Machine-learned estimates follow: all values approximate what the named method would give, and none is a calculation or measurement. Some random noise has been added.

Checked the ML-predicted r2SCAN bulk-to-interface segregation energy for Mg on the Si sublattice located at the SiGe(001)/Hf5Sn3 boundary (remark: an idealized interface) and got -2.9 eV.
ML-predicted r2SCAN segregation energy (dopant energy at the best interface site minus that inside the semiconductor) for B occupying one Si site sitting between the Nb3Ir (relaxed from COD 4124664) film and the Si(111) surface (remark: an idealized interface): -1.1 eV.
For reference, the ML-predicted r2SCAN segregation energy (final minus initial energy as the dopant leaves the semiconductor interior for the best interface site) for a single Al interstitial at the boundary between Ge(001) and a film of Ga (α-gallium) (remark: an idealized interface) is -2.7 eV.
As for the Sn_Si substitutional defect at the boundary between SiGe(001) and a film of amorphous Al0.6Hf0.4O1.7 (remark: an idealized interface; a learned potential made the glass), the energy of segregation (dopant at the optimal interface site minus dopant in the semiconductor) with ML-predicted r2SCAN comes out at 0.1 eV.
What does ML-predicted r2SCAN give for the segregation energy (minimum dopant energy over interface sites minus its energy within the semiconductor) of an interstitial Cr atom at the junction of Er and Si(110) (remark: an idealized interface)? about -1.9 eV.
Density functional theory with ML-predicted r2SCAN puts the best-site segregation energy for a substitutional Zn atom at the interface between Pd2Si and Ge(111) (remark: an idealized interface) at about -0.9 eV.
The ML-predicted r2SCAN data give the dopant segregation energy (best interface site relative to the semiconductor interior, negative if the interface is preferred) for a single Be atom replacing Si at the SiGe(001) face beneath a layer of Sb (remark: an idealized interface) as -1.48 eV.
Using ML-predicted r2SCAN, we find that the minimum segregation energy (interface minus semiconductor interior, at the most favourable site) for PdGe on Ge(111) with Sn on the Ge sublattice at the interface (remark: an idealized interface) is about -1.1 eV.
